Surrogate-model predictions

According to ML-r2SCAN+rVV10, an orthorhombic HfSi (210)/rhombohedral BaTiF6 (10-10) junction (remark: this method failed a lab check: work of separation) has a work of separation W_sep of 0.67 J/m². According to ML-r2SCAN+rVV10, a tetragonal TaTe4 (100)/cubic HfC (100) junction has a work of separation W_sep of 0.78 J/m². At the ML-r2SCAN+rVV10 level, a cubic ZrRh3 (100)/tetragonal Mo2B (001) junction shows a work of separation W_sep of 5.94 J/m². According to ML-r2SCAN+rVV10, an orthorhombic RuAs2 (010)/cubic BP (110) junction has a work of separation W_sep of 1.62 J/m². At the ML-r2SCAN+rVV10 level, a trigonal TiSe2 (0001)/tetragonal Mo3B2 (110) junction shows a work of separation W_sep of 2.27 J/m². At the ML-r2SCAN+rVV10 level, Pnnm Zr2Se(100) on P63/mmc AuSn(0001) shows a work of separation W_sep of 2.13 J/m². According to ML-r2SCAN+rVV10, Pt (001)/Ta2Si (112) (remark: this method has passed no lab check, and failed one on pairs that react) has a work of separation W_sep of 5.11 J/m². At the ML-r2SCAN+rVV10 level, a cubic FeRh (100)/tetragonal Sr2TiO4 (001) junction (remark: this method failed a lab check: work of separation) shows a work of separation W_sep of 1.69 J/m². At the ML-r2SCAN+rVV10 level, P63/mmc Be(0001) on F-43m AgI(100) (remark: this method failed a lab check: work of separation) shows a work of separation W_sep of 0.66 J/m². At the ML-r2SCAN+rVV10 level, a cubic IrAs3 (110)/cubic MgTe2 (110) junction shows a work of separation W_sep of 1.27 J/m². At the ML-r2SCAN+rVV10 level, a hexagonal Ti2GaN (0001)/cubic Ti2C (111) junction shows a work of separation W_sep of 5.57 J/m². According to ML-r2SCAN+rVV10, a cubic MgO (100)/orthorhombic Ag3PS4 (100) junction has a work of separation W_sep of 0.52 J/m².